Surrogate-model predictions for known or invented materials (not calculations):

We ran ML-GGA-PBEsol on NdIrAlO [#129] and found that its shear modulus is 57 GPa. When K2CoAl8 [#123] is calculated with ML-r²SCAN, the shear modulus is 29.6 GPa. When Ac6Al3In3N2 [#164] is calculated with ML-r²SCAN, the shear modulus is 33.0 GPa. We ran ML-r²SCAN on Cr2ZrS4 [C2/m] and found that its shear modulus is 45.7 GPa. We ran ML-r²SCAN on ThCaPt [#139] and found that its shear modulus is 24.3 GPa. We ran ML-r²SCAN on CdAl4P4Se [#82] and found that its shear modulus is 40.9 GPa. When VNi7 [#187] is calculated with ML-r²SCAN, the shear modulus is 86 GPa. We ran ML-r²SCAN on BaMgIn4As4 [#164] and found that its shear modulus is 29.3 GPa. We ran ML-r2SCAN+rVV10 on Li2TbYTe3S [#12] and found that its shear modulus is 23.6 GPa. When Sr8ZnMn3Pt8O4S24 [#82] is calculated with ML-r²SCAN, the shear modulus is 22.8 GPa. We ran ML-r2SCAN+rVV10 on C14H10CuN6S4 [Cc] and found that its shear modulus is 5.6 GPa. We ran ML-r2SCAN+U on Ba9Fe4Ir3Ru2O27 [#164] and found that its shear modulus is 68 GPa. We ran ML-r²SCAN on Ca2AuTiP [#11] and found that its shear modulus is 22.6 GPa. We ran ML-r²SCAN on B7AsO12 [#144] and found that its shear modulus is 27.4 GPa. We ran ML-r2SCAN+rVV10 on CdAg2 [#5] and found that its shear modulus is 28.1 GPa. We ran ML-GGA-PBEsol on VTa2C3 [Immm] and found that its shear modulus is 230 GPa.